Output of a DFT surrogate for known or invented materials

We ran ML-r2SCAN and r2SCAN+rVV10 on CaBrCl (Pnma) and found that its electronic dielectric constant is 3.09.
We ran ML-RPBE on the (123) facet of orthorhombic PtV₆Si₅ (Immm) and found that its RPBE adsorption energy of O is -1.50 eV.
We ran ML-r2SCAN+rVV10 on monolayer SnSe on Ag(110) and found that its unrelaxed work of separation W_sep is 0.95 J/m^2.
When the interface between crystalline VWN₂ and a-ZrO₂, with 7 O/nm² at the interface is calculated with ML-DFT (r2SCAN) (remark: a learned potential made the glass; this method failed a lab check), the effective workfunction Φ_eff is 5.25 eV.